Properties predicted by machine learning for real and hypothetical materials

| Crystal | Symmetry | Functional | Remark | Result |
|---|---|---|---|---|
| CdSSe (Se content 18.75%)/Zn₀.₃₇₅Cd₀.₂₅Mg₀.₃₇₅Se heterojunction, coherently strained to (001)-oriented Zn₀.₁₂₅Cd₀.₈₇₅Se | - | ML-HSE06 + spin-orbit coupling | this method failed a lab check | valence band step from the second layer to the first layer -0.1 eV |
| NaLaCr₂O₈ | P2₁/c | ML-r²SCAN | - | effective mass of electrons 8 mₑ |
| SrRu₃(10-14) surface | R-3m | ML-r²SCAN | - | vacuum work function 3.0 eV |
| ordered In₁.₂Ga₀.₈S₅ | I-4 | ML-r2SCAN+rVV10 | - | predicted band gap 1.9 eV |